Output of a DFT surrogate for materials that may not exist:

Q: What does ML-r2SCAN + SOC give for the thallium lead oxide Tl4PbO4 (space group P-1, #2)?
A: The SOC-corrected r2SCAN band gap is 1.51 eV.

Q: What does ML-DFT-r2SCAN give for intermetallic TiCr2Pt (space group Ama2, #40)?
A: The highest plasma frequency ω_p in any direction is 2.60 eV.

Q: What does ML-DFT-HSE06 give for ZnInAlSeS3 (space group P1)?
A: The birefringence is 0.033.

Q: What does ML-DFT-HSE06 give for MgAs2O4 (space group C2, #5)?
A: The α_e is 10.2 Å³ per formula unit.

Q: What does ML-DFT-r2SCAN give for intermetallic Sc5CoCu4 (space group P4/mmm, #123)?
A: The elastic modulus is 120 GPa.

Task: estimate the ML-DFT-HSE06 result for SnTi3Ge2Se18 (space group C2/m, #12).
Answer: estimated E_g (with SOC) 0.94 eV

Task: estimate the ML-r2SCAN+U and HSE06 result for the lead mercury fluoride PbHgF6 (space group R-3, #148).
Answer: frequency ω of the strongest infrared-active mode 471 1/cm

Task: estimate the ML-r2SCAN+rVV10 result for CuAu(101) deposited on Al-terminated Ti2AlC(0001) (remark: this method failed a lab check).
Answer: contact angle θ 6 degrees

Q: What does ML-DFT-r2SCAN give for Fe2Ga4Ta4Sc2Ge (space group P-1, #2)?
A: The C12 is 101 GPa.

Q: What does ML-r2SCAN+rVV10 give for PuICl (space group P3m1, #156)?
A: The visible transmittance T_vis at a film thickness of 10 nm is 78.7 %.

Q: What does ML-DFT-r2SCAN give for Ca2Ni3LaSi4 (space group P-4m2)?
A: The density of states at the Fermi level with spin-orbit coupling is 0.531 per eV per atom.

Task: estimate the ML-DFT-r2SCAN result for intermetallic Hf2Ni2AlBi (space group I-42d, #122).
Answer: polaron mass for electrons 0.57 m_e

Task: estimate the ML-DFT-HSE06 result for LaMoO5PF (space group R3m, #160).
Answer: α_e 12.9 Å³ per formula unit

Task: estimate the ML-r2SCAN shifted to the HSE06 gap result for Cs2Al2O(OH)6 (space group Aea2).
Answer: n(589 nm) 1.56

Q: What does ML-r2SCAN+rVV10 give for In2ZnGeAs4 (space group I-42m, #121)?
A: The estimated E_g (with SOC) is 0.15 eV.

Q: What does ML-r2SCAN+rVV10 and r2SCAN give for the silver gallium selenide AgGa5Se8 (space group P-42m, #111)?
A: The Fröhlich coupling constant α for holes is 1.11.

Q: What does ML-r2SCAN+rVV10 with HSE06 band edges give for Gd_Ni in intermetallic Zr2Ni2GaBi (space group I-42d, #122) (remark: further charges may be stable; 4f levels left out)?
A: The trap depth E_c − E_t (0/1-) is 0.03 eV.

Task: estimate the ML-DFT-HSE06 result for Ca2SrWO6 (space group C2/m).
Answer: D_calc 5.28 g/cm^3

Q: What does ML-DFT-r2SCAN give for Cs6Na7 (space group P63/mmc)?
A: The B is 9 GPa.

Q: What does ML-DFT-r2SCAN give for F3Ni3GeAl2 (space group P-31m, #162)?
A: The C13 is 32 GPa.

Task: estimate the ML-DFT-r2SCAN result for the potassium manganese aluminum fluoride K2Mn3AlF12 (space group R-3m, #166).
Answer: energy of cohesion 4.54 eV/atom

Task: estimate the ML-DFT-r2SCAN result for the scandium aluminum chromium sulfide ScAl2CrS6 (space group I4/m, #87) (at T = 300 K).
Answer: median phonon MFP for thermal transport 75 nm

Task: estimate the ML-DFT-r2SCAN result for the sodium molybdenum nitride Na3Mo8N12 (space group C2/m, #12).
Answer: absolute spin polarisation at the Fermi level 1.3 %

Q: What does ML-DFT-r2SCAN give for PdNi6Zn6AlMnY2 (space group P4/mmm, #123)?
A: The imaginary part of the dielectric constant due to interband transitions at 5 eV is 6.11.